ML estimates (not first-principles results).

Crystal & Space group & Functional & Electron effective mass [m0] \\
\hline
H$_{21}$C$_{15}$Se$_{8}$N$_{9}$O$_{7}$ & P$\bar{1}$ & ML-r²SCAN+rVV10 & 4.6 \\
SrMg2Ga4Au2O12 & Pnma & ML-r2SCAN & 1.20 \\
Sr4SiCl4 & C2/m & ML-r²SCAN+rVV10 & 0.50 \\
Cd2ZnI6 & Pm & ML-r2SCAN & 0.45 \\
AuPSe & Pca2$_{1}$ & ML-r²SCAN+rVV10 & 0.33 \\
SrCrF5 & P212121 & ML-r²SCAN+U+rVV10 & 11.0 \\
C$_{10}$H$_{15}$ClBr$_{4}$OSZn & P$\bar{1}$ & ML-r²SCAN+rVV10 & 6.4 \\
Be$_{28}$H$_{32}$ClCuO$_{8}$S$_{4}$ & I$\bar{4}$ & ML-r²SCAN+rVV10 & 1.00 \\
YAl$_{3}$Si$_{7}$Ge$_{7}$N$_{4}$ & P2$_{1}$/c & ML-HSE06 with spin-orbit coupling where it matters, over all directions & 0.37 \\
C$_{12}$H$_{14}$N$_{2}$O$_{4}$S & Pc & ML-r²SCAN+rVV10 & 7.2 \\
Y$_{2}$OSe$_{2}$ & Pnma & ML-r²SCAN+rVV10 & 0.67 \\
BaGeSe$_{3}$ & P2$_{1}$/c & ML-r²SCAN+rVV10 & 0.94 \\
H$_{29}$C$_{38}$S$_{3}$N$_{5}$ & P$\bar{3}$m1 & ML-r²SCAN+rVV10 & 2.34 \\
CsRb2CoNi2F9 & R3 & ML-r²SCAN+U & 21.0 \\
CsCdTaO$_{4}$ & P2$_{1}$/m & ML-r2SCAN & 0.54 \\
Ti$_{5}$In$_{3}$Pd$_{4}$W$_{6}$O$_{36}$ & C2 & ML-r²SCAN+U & 4.5 \\
NaPrOS & P4/nmm & ML-r2SCAN & 0.64 \\
C$_{20}$H$_{18}$N$_{4}$NiO$_{6}$ & P$\bar{1}$ & ML-r²SCAN+rVV10 & 6.4 \\
Sr$_{3}$SeO$_{6}$ & P2$_{1}$/c & ML-r2SCAN & 0.69 \\
Ca$_{3}$MgSn$_{15}$Ge$_{5}$S$_{32}$ & I$\bar{4}$m2 & ML-r2SCAN & 0.74 \\
Na5ErW4O16 & I41/a & ML-r2SCAN & 4.9 \\
Rb$_{2}$VCl$_{4}$ & I4/mmm & ML-r²SCAN+U & 1.75 \\
Si$_{14}$H$_{13}$NO$_{6}$Mg & P$\bar{1}$ & ML-r²SCAN+rVV10 & 2.07 \\
C$_{4}$H$_{14}$CdBr$_{2}$N$_{2}$O$_{5}$S & P2$_{1}$ & ML-r²SCAN+rVV10 & 1.00 \\